Neural-network predictions for real and hypothetical materials (not calculations)

compound	space group	theory	remark	predicted fundamental gap including spin–orbit effects [eV]
Mg16MoAs7N24	Pm	ML-r²SCANh	-	1.6
Sm4Er2Zn3Te12	P-3m1	ML-HSE	4f levels left out	0.9
CsAgMgSnTe4	P-42c	ML-HSE	-	1.0
Sr2ZnBiC	P4/mmm	ML-r²SCAN+rVV10	-	0.0
Tl2MnBrCl3	I4mm	ML-HSE	-	3.8
Cs3Mg2CdF9	P-3m1	ML-HSE	-	7.5
LiTl3S2	C2/m	ML-r²SCAN+rVV10	-	1.1
CsCoAlF6	Imma	ML-HSE	-	5.0
C2H4LiO5As	P21/c	ML-HSE	-	6.7
LiAcWO5	P21/m	ML-r²SCAN	-	3.5
Cr4Cu4Mo4IrW3	I4/mmm	ML-r²SCAN	-	0.0
Sc2FePdGa4	Amm2	ML-r²SCAN	-	0.0
HfPt3Ge2	P6/mmm	ML-r²SCAN	-	0.0
HgBeSe2	Pna21	ML-HSE	-	1.8
LuInV2O8	P-1	ML-r²SCAN	-	3.0
C9H14O3	P-1	ML-HSE	-	6.2